ML estimates for possibly hypothetical materials.

When I4/mmm In(101) on P42/mnm SnO2(110), fit 2 is calculated with ML-r2SCAN+rVV10 (remark: this method failed a lab check), the work per unit area to separate the interface into two free surfaces is 1.32 J/m2.
We ran ML-r2SCAN+rVV10 on NbO(100) (Pm$\bar{3}$m) on a RbTmS$_2$(0001) (R$\bar{3}$m) substrate, fit 2 (remark: this method failed a lab check) and found that its work per unit area to separate the interface into two free surfaces is 0.26 J/m2.
We ran ML-r2SCAN+rVV10 on PtSi(011) (Pnma) on a CaCrO$_4$(101) (I4$_1$/amd) substrate (remark: this method failed a lab check) and found that its work per unit area to separate the interface into two free surfaces is 1.37 J/m2.
When Ti(0001) (P6$_3$/mmc) on a BeSiAs$_2$(101) (I$\bar{4}$2d) substrate is calculated with ML-r2SCAN+rVV10 (remark: this method failed a lab check), the work per unit area to separate the interface into two free surfaces is 3.04 J/m2.
We ran ML-r2SCAN+rVV10 on LaZn$_5$(10$\bar{1}$0) (P6/mmm) on a CdTe(100) (F$\bar{4}$3m) substrate (remark: this method failed a lab check) and found that its work per unit area to separate the interface into two free surfaces is 1.50 J/m2.
We ran ML-r2SCAN+rVV10 on Ca(111) (Fm$\bar{3}$m) on an AlN(0001)A (P6$_3$mc) substrate (remark: this method failed a lab check) and found that its work per unit area to separate the interface into two free surfaces is 2.55 J/m2.
When Nb$_3$B$_4$(001) (Immm) on a HfO$_2$(10$\bar{1}$) (P2$_1$/c) substrate is calculated with ML-r2SCAN+rVV10 (remark: this method failed a lab check), the work per unit area to separate the interface into two free surfaces is 2.23 J/m2.
We ran ML-r2SCAN+rVV10 on P63/mmc Ti3Al(0001) on P-3m1 Sb2Te(0001) (remark: this method failed a lab check) and found that its work per unit area to separate the interface into two free surfaces is 1.92 J/m2.
We ran ML-r2SCAN+rVV10 on Ca$_3$Ti$_2$O$_7$(100) (Cmc2$_1$) on a Cs$_2$ZrCl$_6$(111) (Fm$\bar{3}$m) substrate (remark: this method failed a lab check) and found that its work per unit area to separate the interface into two free surfaces is 0.30 J/m2.
When SnO$_2$(110) (P4$_2$/mnm) on a LaOCl(001) (P4/nmm) substrate is calculated with ML-r2SCAN+rVV10 (remark: this method failed a lab check), the work per unit area to separate the interface into two free surfaces is 0.55 J/m2.
We ran ML-r2SCAN+rVV10 on I-4 ZnAl2Te4(100) on R-3m NaRhO2(10-14) (remark: this method failed a lab check) and found that its work per unit area to separate the interface into two free surfaces is 0.43 J/m2.
When Na(111) (Im$\bar{3}$m) on an InGaSb$_2$(100) (P$\bar{4}$m2) [zincblende (110)] substrate is calculated with ML-r2SCAN+rVV10 (remark: this method failed a lab check), the work per unit area to separate the interface into two free surfaces is 0.89 J/m2.